According to ML-HSE06 hybrid DFT, Ba5La2Nb4N4F24 [No. 1] has an optical dielectric constant of 2.84. At the ML-r2SCAN meta-GGA level, Pt2GeO6 [No. 58] shows a formation enthalpy of -1.00 eV atom⁻¹. At the ML-r2SCAN+U level, SrMg14VO16 [No. 47] (remark: without LO-TO splitting) shows a maximum zone-center phonon frequency (no LO-TO splitting) of 690 cm⁻¹. According to ML-r2SCAN+rVV10 with HSE06 band edges, 1L-WSe2/indium(001) (remark: this method failed a lab check) has a ΦBn of 0.67 eV. At the ML-r2SCAN+rVV10 level, CsNaIn2Po4 [Cm] shows a B0 of 17.8 GPa. At the ML model of a learned potential level, aluminum silicon strontium oxynitride glass (Si/(Al+Si+Sr) = 0.36, Sr/(Al+Si+Sr) = 0.16, N/(N+O) = 0.12) shows a density of 3.02 g/cm^3. At the ML-r2SCAN+rVV10 level, 1L-antimonene/bismuth(01-12) shows an unrelaxed work of separation W_sep of 0.34 J m⁻². According to ML-r2SCAN+rVV10, Fm-3m ScSe(100) on P63/mmc Cr2AlC(10-10) (remark: this method failed a lab check) has a W_sep of 1.21 J m⁻². At the ML-r2SCAN meta-GGA level, BaBeSbTe4 [No. 14] shows a formation enthalpy of -0.74 eV atom⁻¹. According to ML-r2SCAN meta-GGA, CaSc17Cr36 [No. 166] has a B0 of 68 GPa. According to ML-r2SCAN meta-GGA, Y3Zr9Zn3PdRh4 [No. 65] has an electron-phonon resistivity at 300 K of 97 uOhm cm. At the ML-r2SCAN meta-GGA level, nickel dissolved at low concentration in gallium [No. 139] shows a solution enthalpy referenced to the pure solute element of -0.14 eV.